Estimates from a network trained on simulations for possibly hypothetical materials

Calculations on BaCd3Br8 (R-3m, rhombohedral) with ML-r²SCAN+rVV10 yield a CB1–CB2 separation of 0.8 eV.
With ML-r²SCAN+rVV10, we obtain for KH2SI (Pmma, orthorhombic) a CB1–CB2 separation of 0.3 eV.
With ML-r²SCAN+rVV10, we obtain for K2SnCl4 (Cc) a CB1–CB2 separation of 0.1 eV.
With ML-DFT (r2SCAN), we obtain for Ti4Si4Sn3OsRu4 (F-43m) a CB1–CB2 separation of 0.1 eV.
Calculations on S18H14N2 (Pc, monoclinic) with ML-r²SCAN+rVV10 yield a CB1–CB2 separation of 0.0 eV.
With ML-DFT (r2SCAN), we obtain for K3Rb2Bi5Mo6W4O40 (P2, monoclinic) a CB1–CB2 separation of 0.0 eV.
With ML-r²SCAN+rVV10, we obtain for Ba4GeP4 (P1, triclinic) a CB1–CB2 separation of 0.3 eV.
Calculations on Zn6As3P (P2_1/c, monoclinic) with ML-r²SCAN+rVV10 yield a CB1–CB2 separation of 0.3 eV.
Calculations on Si9H10As2O (Amm2, orthorhombic) with ML-r²SCAN+rVV10 yield a CB1–CB2 separation of 0.1 eV.
With ML-DFT (r2SCAN), we obtain for Ca2Bi2O2Se3 (C2/m, monoclinic) a CB1–CB2 separation of 0.5 eV.
With ML-DFT (r2SCAN), we obtain for RbGaO2 (Fd-3m, cubic) a CB1–CB2 separation of 2.8 eV.
With ML-DFT (r2SCAN), we obtain for PbInF7 (P21/m) a CB1–CB2 separation of 1.4 eV.